All values below are estimates from a machine-learned model of what the named method would give, not calculations or measurements. Some random noise has been added.

Modelling a pair of adjacent defects in hafnon, HfSiO4 comprising one Zn atom in place of a host Hf atom and the Hf monovacancy (remark: all defects neutral) with ML-estimated HSE06, one finds that the pairwise binding energy is 0.8 eV.
As for a defect pair in bulk 2H-WSe2 with In on the W sublattice next to N at a site normally held by Se, the pair binding strength (energy by which the neutral pair lies below its separate neutral constituents) with ML-estimated HSE06 comes out at 0.4 eV.
We consider an extra O atom between lattice sites adjacent to Pt occupying one Ce site in CeO2 (Fm-3m), for which the ML-estimated HSE06 pairing energy (isolated neutral defects minus neutral pair, positive if bound) is -0.2 eV.
The neutral binding energy (referenced to the two isolated neutral defects, positive if pairing is favoured) that ML-estimated HSE06 assigns to a pair of adjacent defects in Si2N2O (Cmc21) comprising Bi on the Si sublattice and the Co interstitial is 2.55 eV.
Entry for the first-neighbour pair formed by the Ag_i defect and the Mo_Ga substitutional defect in GaN (P63mc): ML-estimated HSE06 neutral binding energy (referenced to the two isolated neutral defects, positive if pairing is favoured) = 0.48 eV.
The table lists the ML-estimated HSE06 pair binding energy (neutral charge states, negative if unbound) for the nearest-neighbour configuration of the Ag_i defect and the vanadium interstitial in LaAlO3 as about 0.48 eV.
ML-estimated HSE06 puts the pairing energy (isolated neutral defects minus neutral pair, positive if bound) for N substituting for O paired with the Cl interstitial at nearest-neighbour distance in TiO2 (P42/mnm) at about 1.4 eV.
For a pair of adjacent defects in Al2O3 (C2/m) comprising interstitial Ti and substitutional Te on the O site, the ML-estimated HSE06 binding energy (cost of moving the two defects far apart, all species neutral) is 0.30 eV.
For interstitial Cl in the first coordination shell of an extra vanadium atom between lattice sites in BN (F-43m), the ML-estimated HSE06 pair binding energy (energy of the isolated neutral defects minus that of the neutral pair) is about 4.87 eV.
In ML-estimated HSE06, the pairing energy (isolated neutral defects minus neutral pair, positive if bound) associated with the Pd adatom immediately neighbouring an extra Pt atom on the monolayer in monolayer MoS2 is about 2.2 eV.
The defect-pair binding energy (all species neutral, positive for attraction) for the nearest-neighbour configuration of Ta at a site normally held by Zn and one As atom in place of a host S atom in ZnS (F-43m), according to ML-estimated HSE06, is 4.0 eV.
ML-estimated HSE06 | Au substituting for Si immediately neighbouring the C monovacancy in 3C-SiC | pair binding energy (energy of the isolated neutral defects minus that of the neutral pair) | about 4.87 eV
Density functional theory with ML-estimated HSE06 puts the pair stabilization energy (energy saved by combining two neutral defects into a neutral complex) for Fe on the B sublattice in the first coordination shell of a single N atom replacing As in zinc-blende BAs at about 2.4 eV.
